# Machine-learning estimates for possibly hypothetical materials

When amorphous hafnium lanthanum scandium oxide (La/(Hf+La+Sc) = 0.15, Sc/(Hf+La+Sc) = 0.07) is calculated with ML-r²SCAN+rVV10 (remark: a learned potential made the glass), the Young's modulus is 133 GPa.
When a-C:H (31 at.% H, mass density 2.080 g cm⁻³) is calculated with ML-r²SCAN+rVV10 (remark: a learned potential made the glass), the Young's modulus is 201 GPa.
We ran ML-r²SCAN+rVV10 on a-ZnSnAlOx (Zn:Sn:Al = 51:29:20) (remark: a learned potential made the glass) and found that its Young's modulus is 116 GPa.
We ran ML-r²SCAN+rVV10 on a-Ge–Si–Te (31 at.% Ge, 13 at.% Si and 56 at.% Te) (remark: a learned potential made the glass) and found that its Young's modulus is 24.4 GPa.
We ran ML-r²SCAN+rVV10 on a-Al–Ge–Te–Se (17 at.% Al, 11 at.% Ge, 9 at.% Te and 63 at.% Se) (remark: a learned potential made the glass) and found that its Young's modulus is 20.3 GPa.
When a-In-Zn-Sn-O (cation ratio In:Zn:Sn = 77:17:6) is calculated with ML-r²SCAN+rVV10 (remark: a learned potential made the glass), the Young's modulus is 108 GPa.
We ran ML-r²SCAN+rVV10 on a-ScSiAlOx (Sc:Si:Al = 40:31:29) (remark: a learned potential made the glass) and found that its Young's modulus is 108 GPa.
We ran ML-r²SCAN+rVV10 on amorphous B64Al16Ge11Si9 oxynitride with 67% N (remark: a learned potential made the glass) and found that its Young's modulus is 127 GPa.
When amorphous Hf89Co6La5 oxide is calculated with ML-r²SCAN+rVV10 (remark: a learned potential made the glass), the Young's modulus is 143 GPa.
We ran ML-r²SCAN+rVV10 on amorphous aluminum indium oxide (In/(Al+In) = 0.45) (remark: a learned potential made the glass) and found that its Young's modulus is 126 GPa.
When a-Si0.333C0.667:H (46 at.% H, mass density 1.668 g cm⁻³) is calculated with ML-r²SCAN+rVV10 (remark: a learned potential made the glass), the Young's modulus is 67 GPa.
We ran ML-r²SCAN+rVV10 on a-ZrLaScOx (Zr:La:Sc = 60:29:11) (remark: a learned potential made the glass) and found that its Young's modulus is 117 GPa.
We ran ML-r²SCAN+rVV10 on a-Zn-Sn-In-O (cation ratio Zn:Sn:In = 60:34:6) (remark: a learned potential made the glass) and found that its Young's modulus is 111 GPa.
When a-Si–Sb–Se (22 at.% Si, 24 at.% Sb and 54 at.% Se) is calculated with ML-r²SCAN+rVV10 (remark: a learned potential made the glass), the Young's modulus is 16.7 GPa.
When amorphous Y80Ba20 oxide is calculated with ML-r²SCAN+rVV10 (remark: a learned potential made the glass), the Young's modulus is 84 GPa.
We ran ML-r²SCAN+rVV10 on a-ZnGaSiOx (Zn:Ga:Si = 75:19:6) (remark: a learned potential made the glass) and found that its Young's modulus is 90 GPa.
We ran ML-r²SCAN+rVV10 on a-Ca–Si–S (30 at.% Ca, 21 at.% Si and 49 at.% S) (remark: a learned potential made the glass) and found that its Young's modulus is 38.0 GPa.
When a-ZnGaInBOx (Zn:Ga:In:B = 27:27:26:20) is calculated with ML-r²SCAN+rVV10 (remark: a learned potential made the glass), the Young's modulus is 92 GPa.
When amorphous Te67Ba33 oxide is calculated with ML-r²SCAN+rVV10 (remark: a learned potential made the glass), the Young's modulus is 33.2 GPa.
We ran ML-r²SCAN+rVV10 on amorphous Ti53Hf25Al22 oxide (remark: a learned potential made the glass) and found that its Young's modulus is 138 GPa.
We ran ML-r²SCAN+rVV10 on amorphous Ga71Al29 oxide (remark: a learned potential made the glass) and found that its Young's modulus is 127 GPa.
When amorphous tin aluminum lanthanum phosphorus oxide (Al/(Sn+Al+La+P) = 0.09, La/(Sn+Al+La+P) = 0.08, P/(Sn+Al+La+P) = 0.07) is calculated with ML-r²SCAN+rVV10 (remark: a learned potential made the glass), the Young's modulus is 116 GPa.
We ran ML-r²SCAN+rVV10 on a-HfAlGeOx (Hf:Al:Ge = 42:33:25) (remark: a learned potential made the glass) and found that its Young's modulus is 129 GPa.
We ran ML-r²SCAN+rVV10 on a-BSiZrOx (B:Si:Zr = 63:30:7) (remark: a learned potential made the glass) and found that its Young's modulus is 37.1 GPa.
When a-Si–Se–S (28 at.% Si, 15 at.% Se and 57 at.% S) is calculated with ML-r²SCAN+rVV10 (remark: a learned potential made the glass), the Young's modulus is 11.4 GPa.
When a-AlPLaOx (Al:P:La = 46:38:16) is calculated with ML-r²SCAN+rVV10 (remark: a learned potential made the glass), the Young's modulus is 78 GPa.
When a-Al-Si-O-N (cation ratio Al:Si = 65:35, N/(N+O) = 0.22) is calculated with ML-r²SCAN+rVV10 (remark: a learned potential made the glass), the Young's modulus is 152 GPa.
When amorphous aluminum silicon strontium oxide (Si/(Al+Si+Sr) = 0.1, Sr/(Al+Si+Sr) = 0.01) is calculated with ML-r²SCAN+rVV10 (remark: a learned potential made the glass), the Young's modulus is 149 GPa.
We ran ML-r²SCAN+rVV10 on a-Zr-Si-O-N (cation ratio Zr:Si = 53:47, N/(N+O) = 0.5) (remark: a learned potential made the glass) and found that its Young's modulus is 145 GPa.
We ran ML-r²SCAN+rVV10 on a-SiGeAlOx (Si:Ge:Al = 73:14:13) (remark: a learned potential made the glass) and found that its Young's modulus is 66 GPa.
We ran ML-r²SCAN+rVV10 on a-ZrNbBiOx (Zr:Nb:Bi = 45:36:19) (remark: a learned potential made the glass) and found that its Young's modulus is 94 GPa.
We ran ML-r²SCAN+rVV10 on amorphous Sb28Hf18Te42Se12 (remark: a learned potential made the glass) and found that its Young's modulus is 28.2 GPa.